Task: estimate the ML-r²SCAN result for SrRhPHf6 (P-31c).
Answer: formation energy -0.46 eV per atom

Q: What does ML-r²SCAN give for Hg solute in Cu at 400 K?
A: The free energy of segregation to grain boundaries is -0.55 eV.

Q: What does ML-HSE06 with spin–orbit coupling give for AlAs0.0625Sb0.9375/Al0.1875Ga0.8125As on Ge(110) (remark: this method failed a lab check)?
A: The electron barrier from the first layer into the second is 0.35 eV.

Task: estimate the ML-r²SCAN result for a (20-1)-oriented Sr2NiGe2 surface (C2/m).
Answer: surface energy 0.47 J/m²

Q: What does ML-r2SCAN+rVV10 with HSE06 band edges give for a CaCu5-type ThIr5(0001)/tetragonal copper gallium sulfide (101) stack (remark: this method failed a lab check)?
A: The electron barrier is 1.14 eV.

Q: What does ML-r2SCAN+rVV10 give for a (130)-oriented SrCaMgP2 surface (Cmc21)?
A: The ionization energy is 3.46 eV.

Task: estimate the ML-r2SCAN+rVV10 with HSE06 band edges result for substitutional O on the Te site in Rb2SnTe4 (Pnma) (at the chemical potential limit most favorable to the defect) (remark: further charges may be stable).
Answer: formation energy with Fermi level in mid gap 1.08 eV

Q: What does ML-r²SCAN give for the (211) surface of Cu5Sn4 (C2)?
A: The surface energy is 0.89 J/m².

Task: estimate the ML-r2SCAN+rVV10 result for hafnium silicate (100) (zircon structure) covered by beryllium(0001) (remark: this method failed a lab check).
Answer: work of separation 0.77 J/m²

Task: estimate the ML-r2SCAN+rVV10 result for a (102)-oriented HgIn2GeAs4 surface (I-42m).
Answer: surface energy 0.66 J/m²

Q: What does ML-r2SCAN+rVV10 give for amorphous Si58Te42 (remark: a learned potential made the glass)?
A: The formation energy is 0.09 eV/atom.

Q: What does ML-r²SCAN give for Ra3V4O13 (C2/c)?
A: The shear modulus is 15.8 GPa.

Q: What does ML-r²SCAN give for Y2O2Se (P-3m1)?
A: The hole mass is 0.85 m_e.

Q: What does ML-r²SCAN give for a (010)-oriented Sr8Pd23TaO32 surface (Imm2)?
A: The surface energy is 1.58 J/m².

Q: What does ML-r²SCAN give for amorphous Ni57Nb22Zr10Ta11 (remark: a learned potential made the glass)?
A: The density is 9.71 g/cm³.

Task: estimate the ML-r²SCAN result for Lu2Zr2Ti5N5 (R3m).
Answer: plasma frequency 2.56 eV